These calculated values have been blurred a little, so none is exact.

For F on O's site next to N on O's site in θ-Al2O3 (C2/m), approximate PBE0 gives the transition level above valence band (+2/+1) as 0.7 eV.
Evaluating the transition level above valence band (0/-1) for F on O's site next to a vacancy of O in alpha-Al2O3 (R-3c) with approximate PBE0 gives 7.20 eV.
Entry for the complex formed by an Al vacancy and a Sc-for-Al substitution in aluminium nitride (remark: Sc_Al–v_Al can rearrange into a lower defect): approximate r2SCAN meta-GGA transition level above valence band (-2/-3) = about 1.49 eV.
Checked the approximate r2SCAN meta-GGA transition level above valence band (+2/+1) for the complex formed by an Y-for-Zr substitution and a Ga-for-Hf substitution in ordered Hf0.5Zr0.5O2 (Pc, alloy with ordered site occupancy) (remark: the host may rearrange around Ga_Hf–Y_Zr(+2); the host may rearrange around Ga_Hf–Y_Zr(+1)) and got -0.47 eV.
Turning to interstitial Ga in beta-Ga2O3 (C2/m), the approximate HSE06 hybrid DFT transition level above valence band (+3/+1) amounts to 3.6 eV.
Property: transition level above valence band (+1/-1); system: the complex formed by H at an interstitial site and a Si-for-Hf substitution in monoclinic hafnium(IV) oxide (P2_1/c); approximate r2SCAN meta-GGA value: 2.9 eV.
For the complex formed by a Zn-for-Al substitution and a Mg-for-Al substitution in aluminium nitride, the transition level above valence band (-1/-2) at the approximate r2SCAN meta-GGA level of theory is about 0.94 eV.
Based on approximate PBE0, the transition level above valence band (+1/0) for a B-for-Si substitution in hafnium(IV) silicate (I4_1/amd) is estimated at about 1.03 eV.
The approximate r2SCAN meta-GGA number for the transition level above valence band (+2/+1) of the complex formed by a substitutional Sb dopant and a substitutional As dopant in elemental silicon is 0.45 eV.
In this work, the transition level above valence band (-1/-2) for the complex formed by an O vacancy and a F-for-O substitution in disilicon dinitride oxide (Cmc2_1) at the approximate PBE0 level is 6.7 eV.
Approximate HSE06 hybrid DFT puts the transition level above valence band (+1/0) for the complex formed by a Mg-for-Si substitution and a Hf-for-Si substitution in β-trisilicon tetranitride (remark: the host may rearrange around Hf_Si–Mg_Si(+1)) at about 0.3 eV.
In this work, the transition level above valence band (0/-2) for the complex formed by a Hf-for-La substitution and a Ge-for-La substitution in A-lanthanum sesquioxide (remark: the host may rearrange around Ge_La–Hf_La(0); the host may rearrange around Ge_La–Hf_La(-2)) at the approximate PBE0 level is about 4.56 eV.
With the approximate HSE06 hybrid DFT functional, the transition level above valence band (+1/0) for the complex formed by a Hf-for-Al substitution and a Hf-for-Al substitution in aluminium nitride works out to 3.85 eV.
If approximate HSE06 hybrid DFT is used for Hf on La's site next to a vacancy of La in hexagonal La2O3 (P-3m1), the resulting transition level above valence band (+1/0) is about 0.49 eV.
